Predictions of a model fitted to DFT for known or invented materials (not calculations)

With ML-hybrid DFT (HSE06), we obtain for orthorhombic GaO₂ (Pbca, no. 61) a refraction index of 1.96.
With ML-r2SCAN+U, we obtain for Ag3GeF6 (Pnnm) a DOS at the Fermi level of 0.137 per eV per atom.
With ML-DFT (r2SCAN), we obtain for Ba2Rh4Ag3Bi (C2) a smallest principal Drude plasma energy ħω_p of 1.86 eV.
With an ML model of an independent-particle absorption spectrum (r2SCAN, shifted to HSE06's gap), we obtain for FW12ReS28 (Pm) a refractive index at 589 nm of 3.77.
Calculations on SrMg2B2N4 (Cm) with ML-DFT (r2SCAN) yield a birefringence Δn of 0.145.
With ML-DFT (r2SCAN), we obtain for orthorhombic ThAsCl (Pnma, no. 62) an effective electron mass in the c direction of 0.60 m₀.
Calculations on the rhombohedral gallium oxide (011̄2)/cubic lithium chloride (100) heterointerface with ML-r2SCAN+rVV10 with HSE06 band edges yield a conduction band offset (film relative to the substrate) of -3.43 eV.
Calculations on triclinic C₃Na₄I₃ORbSe₃ (P1̄, no. 2) with ML-r2SCAN+rVV10 shifted to the HSE06 gap yield an ideal solar cell efficiency η (thickness L = 0.5 μm, direct absorption) of 1.3 %.
With ML-r2SCAN shifted to the HSE06 gap, we obtain for orthorhombic Ni₂LiF₅ (Cmcm, no. 63) an Abbe coefficient of 69.
With ML-r2SCAN with spin–orbit coupling, we obtain for orthorhombic Ac₂AsH₂Br (Pbcm, no. 57) a spin-splitting strength α in the conduction band of 0.0000 eV Å.
Calculations on tetragonal Ga₂AgHf (P4̄m2, no. 115) with ML-DFT (r2SCAN) yield a bulk modulus (K) of 113 GPa.
Calculations on Mg2Ti5AlCu (Ama2) with ML-DFT (r2SCAN) yield a net magnetic moment μ of 0.001 μB per atom.
With ML-DFT (r2SCAN), we obtain for PtP2 (P21/c) (at 300 K) a lattice thermal conductivity along the c axis of 68 W/mK.
Calculations on cubic ZnBa₃S₄ (P4̄3m, no. 215) with ML-hybrid DFT (HSE06) yield a refraction index of 2.08.
With ML-DFT (r2SCAN), we obtain for monoclinic PdAgAs₂O₇ (C2, no. 5) a polaron binding energy E_pol (electron) of 97 meV.
With ML-r2SCAN+rVV10 shifted to the HSE06 gap, we obtain for cubic ScRbFr₂F₆ (Fm3̄m, no. 225) a refractive index at 589 nm of 1.54.
With ML-DFT (r2SCAN), we obtain for orthorhombic Ga₂CoCu (Aem2, no. 39) a ρ·λ of 24.9 ×10⁻¹⁶ Ω m².
With ML-DFT (r2SCAN), we obtain for the (001) surface of Sc5Te6 (C2/m) an isotropic surface stress f (tensile positive) of 0.25 N/m.
Calculations on Mg21Ni28Ag3Au4 (Pmmm) with ML-DFT (r2SCAN) yield an intensity reflection coefficient at 450 nm of 47.5 %.
With ML-DFT (r2SCAN), we obtain for hexagonal RhMoP (P6̄2m, no. 189) an intensity reflection coefficient at 550 nm of 53.5 %.
Calculations on SrSc12Al9Cu9Pd6 (R-3m) with ML-DFT (r2SCAN) yield a color coordinate L* of 77.6.
Calculations on orthorhombic LiRhHf (Cmcm, no. 63) with ML-DFT (r2SCAN) (remark: probably metallic, and in good metals electrons carry most of the heat) yield a κ_ph,min of 0.723 W/mK.
Calculations on monoclinic SnPd₂La₂ (C2/c, no. 15) with ML-DFT (r2SCAN) yield a ρ·λ of 59.7 ×10⁻¹⁶ Ω m².
Calculations on a cubic calcium fluoride (111)/orthorhombic Ag₂GeS₃(100) stack with ML-r2SCAN+rVV10 yield an interface dipole barrier of -0.20 eV.